# A fitted model's guesses for possibly hypothetical materials (not first-principles results)

Compound  Space group  System  Theory  Remark  Result
a-Ge40Sb34S26  -  -  ML-r2SCAN+rVV10  a learned potential made the glass  energy of formation ΔEf 0.00 eV per atom
titanium  Im-3m  dilute-limit P incorporation  ML-r²SCAN  -  solution enthalpy referenced to the pure solute element -2.01 eV